Throughout this document, values are a machine-learned model's estimates of what the named functional would produce, not calculations or measurements. Some random noise has been added.

ML-estimated HSE06 hybrid DFT puts the binding energy (positive if they attract) (between neutral defects) for the scandium-tellurium pair (Sc_Ga–Te_Sb) in zincblende gallium antimonide (F4̄3m) at 0.67 eV.
Evaluating the relaxed adhesion energy (work per area to split the interface, minimized over which surface keeps the impurity) for a layer of Cu (001) on a substrate of VN (110) (rock salt type) with N at 4.9 atoms per nm² sandwiched between them (remark: this method has passed no lab check, and failed one on pairs that react) with ML-estimated r2SCAN+rVV10 gives 2.1 J/m².
The predicted work of separation after relaxation for the interface between In (101) and BaWO4 (001) (scheelite type) containing Ti at a dose of 1.0e15 cm^-2 (remark: not checked against measurements), using ML-estimated r2SCAN meta-GGA, is 1.4 J/m².
For an interface between Ti5Ge3 (Mn5Si3 type) and SiGe (110) containing one Bi atom in place of a host Si atom (remark: an idealized interface), the dopant segregation energy (positive if the dopant prefers the semiconductor interior to every interface site) at the ML-estimated r2SCAN meta-GGA level of theory is -0.5 eV.
With the ML-estimated r2SCAN meta-GGA functional, the relaxed adhesion energy (work per area to split the interface, minimized over which surface keeps the impurity) for an overlayer of Pd (111) on Si3N4 (10-10) (β-silicon nitride structure) with 12.5 F atoms per square nanometre at the buried interface (remark: not checked against measurements) works out to about 0.4 J/m².
Applied to B at an interstitial site at the WN (WC type)/Si (110) interface (remark: an idealized interface), ML-estimated r2SCAN meta-GGA gives the segregation energy (negative when the best interface site is more stable than a site inside the semiconductor) as -2.9 eV.
ML-estimated r2SCAN meta-GGA | the NbAu2/Si (111) heterointerface hosting a substitutional As atom (remark: an idealized interface) | segregation energy per atom (most stable interface position minus a position inside the semiconductor) | about -0.3 eV
